{"compound": "glassy (HfO₂)₀.₅₇(SiO₂)₀.₃₄(ZrO₂)₀.₀₉", "method": "ML-r2SCAN with HSE06's shift", "remark": "a learned potential made the glass; this method failed a lab check", "estimated Tauc optical gap [eV]": 5.7}
{"compound": "glassy (ZrO₂)₀.₄₈(TiO₂)₀.₃₃(HfO₂)₀.₁₉", "method": "ML-r2SCAN with HSE06's shift", "remark": "a learned potential made the glass; this method failed a lab check", "estimated Tauc optical gap [eV]": 4.3}
{"compound": "amorphous Sr62Sc31Ta7 oxynitride with 46% N", "method": "ML-r2SCAN with HSE06's shift", "remark": "a learned potential made the glass; this method failed a lab check", "estimated Tauc optical gap [eV]": 2.9}
{"compound": "glassy (SiO₂)₀.₆₄(ZnO)₀.₃₆", "method": "ML-r2SCAN with HSE06's shift", "remark": "a learned potential made the glass; this method failed a lab check", "estimated Tauc optical gap [eV]": 4.5}
{"compound": "glassy Ge₂₁Si₂₃Te₅₆", "method": "ML-r2SCAN with HSE06's shift", "remark": "a learned potential made the glass; this method failed a lab check", "estimated Tauc optical gap [eV]": 0.8}
{"compound": "amorphous As30Hf70", "method": "ML-r2SCAN with HSE06's shift", "remark": "a learned potential made the glass; this method failed a lab check", "estimated Tauc optical gap [eV]": 2.8}
{"compound": "amorphous Ge17Se76S7", "method": "ML-r2SCAN with HSE06's shift", "remark": "a learned potential made the glass; this method failed a lab check", "estimated Tauc optical gap [eV]": 1.7}
{"compound": "glassy (ZrO₂)₀.₄₆₄(Nb₂O₅)₀.₁₉(TiO₂)₀.₂₂₆(GeO₂)₀.₁₁₉", "method": "ML-r2SCAN with HSE06's shift", "remark": "a learned potential made the glass; this method failed a lab check", "estimated Tauc optical gap [eV]": 4.3}
{"compound": "glassy (SiO₂)₀.₇₁₇(TiO₂)₀.₂₁₄(Al₂O₃)₀.₀₇", "method": "ML-r2SCAN with HSE06's shift", "remark": "a learned potential made the glass; this method failed a lab check", "estimated Tauc optical gap [eV]": 4.7}
{"compound": "glassy As₇₂Sb₂₈", "method": "ML-r2SCAN with HSE06's shift", "remark": "a learned potential made the glass; this method failed a lab check", "estimated Tauc optical gap [eV]": 0.6}
{"compound": "glassy Ga₉Sb₁₉Te₇₂", "method": "ML-r2SCAN with HSE06's shift", "remark": "a learned potential made the glass; this method failed a lab check", "estimated Tauc optical gap [eV]": 0.6}
{"compound": "melt-quenched amorphous B0.38Zn0.35La0.27O1.325", "method": "ML-r2SCAN with HSE06's shift", "remark": "a learned potential made the glass; this method failed a lab check", "estimated Tauc optical gap [eV]": 4.8}
{"compound": "glassy Sn₁₀Ge₅₀Se₄₀ (at.%)", "method": "ML-r2SCAN with HSE06's shift", "remark": "a learned potential made the glass; this method failed a lab check", "estimated Tauc optical gap [eV]": 0.6}
{"compound": "glassy (SnO₂)₀.₄₆(HfO₂)₀.₃(SiO₂)₀.₂₄", "method": "ML-r2SCAN with HSE06's shift", "remark": "a learned potential made the glass; this method failed a lab check", "estimated Tauc optical gap [eV]": 3.7}
{"compound": "amorphous Mo56Si44 oxide", "method": "ML-r2SCAN with HSE06's shift", "remark": "a learned potential made the glass; this method failed a lab check", "estimated Tauc optical gap [eV]": 4.2}
{"compound": "glassy Hf₀.₇Y₀.₃O₀.₄₁₁N₀.₉₅₉", "method": "ML-r2SCAN with HSE06's shift", "remark": "a learned potential made the glass; this method failed a lab check", "estimated Tauc optical gap [eV]": 2.9}